Estimates for ideal, clean interfaces

crystal; method; remark; work of interfacial separation [J/m2]
PtAl(100) (P2_13) deposited on Pb(110) (Fm-3m); ML-estimated r²SCAN+rVV10; -; 1.62
Al(100) (Fm-3m) deposited on AlF3(11-20) (R-3c); ML-estimated r²SCAN+rVV10; this method failed a lab check: work of separation; 0.23